Machine-learning estimates for real and hypothetical materials (not simulated directly):

[ML-r²SCAN+rVV10] La3CBi (Pm-3m): bulk modulus K = 67 GPa
[ML-r²SCAN] MgSiB2 (P4_2/mmc, no. 131): bulk modulus K = 127 GPa
[ML-r²SCAN] Zr4CoB4Pt3 (I4/mmm, no. 139): bulk modulus K = 216 GPa
[ML-r²SCAN] SrLa3Co8As8 (P4/mmm, no. 123): bulk modulus K = 89 GPa